These calculated values have been blurred a little, so none is exact

HfZrO4 in Pc, Sr_Hf-Ti_Hf pair, an ordered alloy; approximate HSE06; association energy for Sr_Hf(-2) + Ti_Hf(0) → Sr_Hf–Ti_Hf(-2): 0.38 eV
hexagonal GaN, first-neighbour pair formed by substitutional As on the N site and P occupying one N site; approximate HSE06; binding energy of the pair in charge state +2: 1.59 eV
monoclinic HfO2, Zr-on-Hf substitution and the S-on-O substitution on neighbouring sites; approximate HSE06 (remark: S_O–Zr_Hf(+6) has rearranged away from the named sites; S_O–Zr_Hf(+6) may not be converged; S_O(+8) may not be converged); binding energy (positive if they attract) (Fermi level at the host's own trapped hole's level): -0.76 eV
diamond-cubic Ge in Fd-3m, single In atom replacing Ge and one In atom in place of a host Ge atom side by side; approximate HSE06; binding energy when E_F lies at mid-gap: -0.38 eV
low quartz (SiO2), Ga on Si's site next to interstitial H; approximate HSE06; complex binding energy, Ga_Si(0) + H_i(+1) → Ga_Si–H_i(+1): 0.24 eV
wurtzite AlN, complex of substitutional Ga on the Al site and one N atom in an interstitial position at nearest-neighbour separation; approximate HSE06; binding energy for Ga_Al(0) + N_i(-3) → Ga_Al–N_i(-3): -0.06 eV
CuAu-I ordered InGaAs2 in P-4m2, complex of a single Si atom replacing Ga and the Si_Ga substitutional defect at nearest-neighbour separation, an ordered alloy; approximate HSE06 (remark: Si_Ga–Si_Ga(+2) can rearrange into a lower defect); binding energy for all-neutral constituents: -0.77 eV
InGaZnO4 in P2/m, Hf on In's site next to Si on Ga's site, an ordered alloy; approximate HSE06; complex binding energy with E_F at the conduction band's bottom: -0.44 eV
zinc-blende SiGe, antimony replacing a silicon atom paired with a F_i interstitial, an ordered alloy; approximate HSE06 (remark: F_i can rearrange into a lower defect); equilibrium binding energy at mid-gap: 0.31 eV
β-Ga2O3, N_O-Li_i complex; approximate HSE06; binding energy with the Fermi level at mid-gap: 0.15 eV
cubic diamond (C), one Al atom in place of a host C atom directly beside N substituting for C; approximate HSE06; fixed-charge binding energy (q = +1): 1.98 eV
β-Si3N4 in P63/m, phosphorus in place of one silicon atom beside a C_N substitution; approximate HSE06; binding energy (positive if they attract) (C_N(+1) + P_Si(+1) → C_N–P_Si(+2)): -0.07 eV
bixbyite In2O3, complex of a magnesium atom occupying an indium site and a missing indium atom; approximate HSE06; binding energy in the neutral charge state: 1.2 eV
zinc-blende InP, Se at a site normally held by P paired with a single S atom replacing P at nearest-neighbour distance; approximate HSE06; binding energy (positive if they attract) (S_P(+1) + Se_P(+1) → S_P–Se_P(+2)): -0.46 eV